Estimates, from a fitted model

Table. ML-estimated band gap [electronvolts].
strontium iron niobate (Sr₂FeNbO₆) 2.12
RbLaSeS 3.46
Pd₀.₈₅Cr₀.₁₅Br₂ (C2/c) 1.39
Ag₇GePTe₅ 0.57
O₆ReV₂ 0.40
Cs₂Ir₂S₁₃Sc₂Sn₃ 1.54
P2Hf2O7 5.44
La(AgS)3 1.89
O₄Pr₄Se₄Ti 0.42
CrH₆CO₃F₄ 3.70
PdGeO3 2.65
K₂Se₄SiSr 3.26
HCu₃Ti₀.₅V₀.₅S₄ 1.37
HgSb 0.42
Ga0.8SbIn0.2 0.54
CeCu₂P₂Se₇ 1.43
W2SI2 1.33
Eu₂FeMnO₆ 1.40
SnB₁.₉Au₀.₁O₃F₂ (P31m) 4.34
Na₂Se₈Si₃Zn 3.08
BaNb₂O₉Te 3.33
Cl0.2Br0.8 2.11
Gd₁.₉₉Ho₀.₀₁Ru₂O₇ 0.74
GaSbTe₉Tm₄ 0.52
GaAs₀.₂P₀.₈O₄ 6.37
Si₀.₀₄Sn₀.₉₆O₂ 3.89
I₄MoO₁₄Zn₂ 3.39
Cd₃DyP₃ 1.04
Ba3FeS2O2Cl 1.78
Cd₂.₈₉In₀.₁₁As₂ 0.38
B₀.₅₃Ga₀.₃₇Al₀.₀₉₂In₀.₀₀₈As 1.62
AgAsNb₂S₁₀ 1.66